Rough figures, taken from calculations and perturbed at random.

According to approximate r²SCAN, the Em (3D, upper bound) for vanadium migration by the interstitial mechanism in ZrO2 (P21/c, monoclinic, charge +5) equals about 2.7 eV.
Approximate r²SCAN | Al migration by the vacancy mechanism in GaN (P63mc, wurtzite, on Ga's site, paired with a vacancy of Ga, charge -3) | Em (3D, upper bound) | about 2.76 eV
Using approximate r²SCAN, we find that the Em (3D, upper bound) for Ga migration by the interstitial mechanism in HfSiO4 (I41/amd, zircon-type, charge +1) is 2.07 eV.
For diffusion of interstitial Co in corundum Al2O3 (3+ charge state) (remark: At the highest saddle the closed shell isn't the lowest electronic state; If the spin changes on the way, to 4 unpaired electrons, the barrier in r2SCAN in the smaller cell could be as low as 4.15 eV; If the spin changes on the way, to 2 unpaired electrons, the barrier in r2SCAN could be as low as 3.87 eV; If the spin changes on the way, to 2 unpaired electrons, the barrier in HSE06 could be as low as 3.60 eV), the Em (3D, upper bound) at the approximate r²SCAN level of theory is about 5.6 eV.
The value we adopt for the approximate r²SCAN Em (3D, upper bound) of diffusion of interstitial Ta in ordered crystalline ZnGaInO4 (5+ charge state) (remark: The r2SCAN search in the smaller supercell gave a path whose top lies 0.4 eV above this path's highest saddle in that same cell; In r2SCAN a form with the displaced host atom further from the guest, or the host further rearranged, lies up to 1.2 eV below the lowest compact form) is 3.29 eV.
The approximate r²SCAN value of the Em (3D, upper bound) for diffusion of interstitial P in rhombohedral TaLiO3 (3+ charge state) is about 3.78 eV.
The approximate r²SCAN value of the Em (3D, upper bound) for diffusion of interstitial Li in ordered crystalline ZnGaInO4 (1+ charge state) is 2.11 eV.
With approximate r²SCAN, the Em (3D, upper bound) for diffusion of interstitial Cu in rutile SnO2 (1+ charge state) is 1.16 eV.
The approximate r²SCAN Em (3D, upper bound) for In migration by the interstitial mechanism in Ga2O3 (C2/m, β-phase, charge +3) (remark: In r2SCAN a form with the displaced host atom further from the guest, or the host further rearranged, lies up to 0.2 eV below the lowest compact form) is about 1.34 eV.
What does approximate r²SCAN give for the Em (3D, upper bound) of C migration by the interstitial mechanism in GeO2 (P3121, α-quartz, charge 0)? about 2.93 eV.
Property: Em (3D, upper bound); system: Mo migration by the interstitial mechanism in Al2O3 (C2/m, θ-phase, charge +2, unpaired electrons: 2); approximate r²SCAN value: about 1.62 eV.
Applied to He migration by the interstitial mechanism in SiO2 (P3221, α-quartz, charge 0), approximate r²SCAN gives the Em (3D, upper bound) as about 0.6 eV.
Result for diffusion of interstitial Co in corundum Al2O3 (1+ charge state, unpaired electrons: 2), approximate r²SCAN level, Em (3D, upper bound): about 3.70 eV.
The approximate r²SCAN value of the Em (3D, upper bound) for S migration by the interstitial mechanism in HfO2 (Pca21, polar orthorhombic, charge +2) is 1.95 eV.
Within the approximate r²SCAN approximation, the Em (3D, upper bound) for Au migration by the interstitial mechanism in SnO (P4/nmm, tetragonal, charge +1) takes the value 2.87 eV.
According to approximate r²SCAN, the Em (3D, upper bound) for diffusion of interstitial La in gallium nitride GaN (3+ charge state) (remark: In r2SCAN a form with the displaced host atom further from the guest, or the host further rearranged, lies up to 0.8 eV below the lowest compact form) equals 1.66 eV.
The approximate r²SCAN Em (3D, upper bound) for diffusion of interstitial N in garnet Al5Y3O12 (1- charge state) is about 1.16 eV.
Modelling As-vacancy-assisted migration of As-site P in ordered zinc-blende GaInAs2 (1+ charge state) with approximate r²SCAN, one finds that the Em (3D, upper bound) is about 2.85 eV.
